A fitted model's guesses:

ML-r2SCAN with HSE06's shift run on glassy Ge12Sb35Te53 (at.%) (remark: a learned potential made the glass; this method failed a lab check) finished: predicted Tauc gap = 0.6 eV
ML-r2SCAN run on NiIn3 [P4/mmm], Ni and In on each other's sites, charge: 0 finished: energy to exchange two nearby atoms = 1.8 eV